{"compound": "Ag3P2O7", "space_group": "#74", "method": "ML-DFT-r2SCAN", "hole mass [m_e]": 2.81}
{"compound": "Sr2N2Se", "space_group": "P-1", "method": "ML-DFT-r2SCAN", "hole mass [m_e]": 2.75}
{"compound": "NbTaBa4O9", "space_group": "#121", "method": "ML-DFT-r2SCAN", "hole mass [m_e]": 3.4}
{"compound": "As3H9F2CuSbO2", "space_group": "#14", "method": "ML-r2SCAN+rVV10", "hole mass [m_e]": 2.50}
{"compound": "AlCuTeS", "space_group": "#24", "method": "ML-r2SCAN+rVV10", "hole mass [m_e]": 0.79}
{"compound": "NiNb2O6", "space_group": "P42/mnm", "method": "ML-r2SCAN+U", "hole mass [m_e]": 2.61}
{"compound": "Li2PoTeO6", "space_group": "#225", "method": "ML-DFT-r2SCAN", "hole mass [m_e]": 1.08}
{"compound": "Ni4Zr3As4", "space_group": "#121", "method": "ML-r2SCAN+rVV10", "hole mass [m_e]": 1.01}
{"compound": "ThKFrBr6", "space_group": "#163", "method": "ML-r2SCAN+rVV10", "hole mass [m_e]": 12.2}
{"compound": "Ag2Pd7F18", "space_group": "P21/c", "method": "ML-r2SCAN+rVV10", "hole mass [m_e]": 6.8}
{"compound": "BaSrS2", "space_group": "#33", "method": "ML-DFT-r2SCAN", "hole mass [m_e]": 1.67}
{"compound": "BeRb2GeCl6", "space_group": "#160", "method": "ML-r2SCAN+rVV10", "hole mass [m_e]": 1.50}
{"compound": "V2TmInO8", "space_group": "#12", "method": "ML-DFT-r2SCAN", "hole mass [m_e]": 2.46}
{"compound": "K9Tl3V4Te4Se12", "space_group": "P1", "method": "ML-r2SCAN, averaged at 300 K, over all directions", "mean hole mass [mₑ]": 3.9}
{"compound": "Cs2ClF5", "space_group": "#107", "method": "ML-r2SCAN+rVV10", "hole mass [m_e]": 11.0}
{"compound": "Hg4SiTe6", "space_group": "P213", "method": "ML-r2SCAN+rVV10", "hole mass [m_e]": 0.83}